Calculated results with some random noise added

1. corundum (Al2O3), nearest-neighbor Ge_Al–N_O pair: approximate HSE06 (0/+) level relative to the valence band maximum 1.76 eV
2. HfO2 [Pca21], Sn migration by the interstitial mechanism, polar orthorhombic, charge +4: approximate r2SCAN (remark: r2SCAN's barrier changed by +0.41 eV from the smaller supercell to the larger, so it may not be converged in the cell's size) Em along [0 0 1] 2.92 eV
3. GaN, nearest-neighbor As_N–V_N pair: approximate HSE06 (+/3+) level relative to the valence band maximum 0.41 eV
4. HfZrO4 [Pc], Al on Zr's site next to Y on Hf's site, an ordered alloy: approximate HSE06 pairing energy (isolated defects minus complex) for Fermi energy at the conduction band edge -0.04 eV
5. Si, nearest-neighbor In_Si–Te_Si pair: approximate HSE06 pairing energy (isolated defects minus complex) for neutral defects 1.73 eV
6. 4H-SiC, nearest-neighbor S_C–Ti_Si pair: approximate HSE06 (0/+) level relative to the valence band maximum 2.91 eV
7. bixbyite In2O3 [Ia-3, No. 206], nearest-neighbor Zr_In–V_O pair: approximate HSE06 pairing energy (isolated defects minus complex) for Fermi level at the host's own trapped hole's level -1.37 eV
8. Ge, nearest-neighbor Bi_Ge–F_i pair: approximate HSE06 pairing energy (isolated defects minus complex) for neutral defects 1.44 eV
9. hcp Co [P6_3/mmc, No. 194], V_Co-mediated Mg_Co diffusion: approximate r2SCAN barrier to long-range migration in three dimensions 0.84 eV
10. cubic Sc2O3 [Ia-3], F on O's site: approximate HSE06 (0/+) level relative to the valence band maximum 5.33 eV
11. AlN, nearest-neighbor Be_Al–Hf_Al pair: approximate HSE06 pairing energy (isolated defects minus complex) for Be_Al^{-} + Hf_Al^{+} -> (Be_Al-Hf_Al)^{0} 0.53 eV
12. MgO, nearest-neighbor N_O–Ti_Mg pair: approximate HSE06 pairing energy (isolated defects minus complex) for neutral defects 4.36 eV